In place of calculations or measurements, all entries below give a machine-learned model's estimate of what the named method would yield. Some random noise has been added.

The binding energy E_b (positive = bound) for neutral pair from neutral constituents obtained with ML-HSE06 for an interstitial sodium atom complexed with a germanium-on-aluminum substitution in B3 AlAs is about 0.4 eV.
In the ML-HSE06 description of In on Ga's site next to P on O's site in β-Ga2O3 (C2/m), the binding energy E_b for neutral defects (isolated defects minus complex) is -0.5 eV.
Here the segregation energy (negative when the best interface site is more stable than a site inside the semiconductor) for vanadium at an interstitial site at the interface of Si(110) with an overlayer of La (fcc) (remark: an idealized interface) is given by ML-r²SCAN as -1.9 eV.
In this work, the pair binding energy (neutral defects, positive = bound) for a Ge-for-Hf substitution paired with a Ti-for-Hf substitution in tetragonal HfSiO4 (I41/amd) at the ML-HSE06 level is about 0.8 eV.
